Predictions of a model fitted to DFT (not first-principles results)

crystal	symmetry	system	method	remark	result
monoclinic SVPO	C2/m, no. 12	-	ML-r²SCAN	-	electronic permittivity by r2SCAN 4.45
hexagonal elemental antimony	P63/mmc, no. 194	zinc dissolved at low concentration	ML-r²SCAN	-	heat of solution from its element 0.47 eV
NbSe2/single-layer WSi2N4 contact	-	-	ML-r2SCAN+rVV10	-	unrelaxed work of separation 0.31 J/m²
hexagonal Nd5Si3N	P63/mcm, no. 193	-	ML-r²SCAN	-	plasma frequency 1.10 eV
amorphous P28Mg21Se51	-	-	ML-r2SCAN+rVV10	a learned potential made the glass	Young's modulus 28.5 GPa
Co3B2	P4/mbm	-	ML-r²SCAN	-	predicted band gap 0.00 eV
SrAu2	P6/mmm	-	ML-r2SCAN+rVV10	-	bulk modulus 62 GPa
orthorhombic ordered Cs0.6Na0.4F	Immm, no. 71	-	ML-r2SCAN+rVV10	-	mean electron mass 0.50 m_e
monoclinic ordered MgSnAs0.5P1.5	C2, no. 5	-	ML-r²SCAN	without LO-TO splitting	top optical phonon 355 cm-1
SrZrO3/SrHfxTi1−xO3 (x = 0.25) (substrate: Ca0.5Pb0.5HfO3(001))	-	-	an ML model of a dielectric-dependent hybrid + spin-orbit coupling	this method failed a lab check	hole barrier from the first layer into the second -0.69 eV
Si1−xSnx (x = 0.5625)/Si1−xGex (x = 0.25) (substrate: Si0.71875Ge0.28125(001))	-	-	ML-HSE06 + spin-orbit coupling	this method failed a lab check	electron barrier from the first layer into the second -0.01 eV
Zn0.47In0.28Ga0.25O1.27 glass	-	-	ML-r2SCAN+rVV10	a learned potential made the glass	formation energy -1.74 eV/atom
Zr3Si2 on CdS(000-1)	-	-	ML-r²SCAN	-	interface energy -0.76 J/m²
BaY14Pb7N11	R-3m	-	ML-r²SCAN	-	phonon-limited resistivity at 300 K 41.8 μΩ cm
tetragonal MnCo3Ga2	P4/nmm, no. 129	(101) surface	ML-r²SCAN	-	work function 4.30 eV
Na6MnSe4	P-43m	-	ML-HSE	-	electronic permittivity 3.83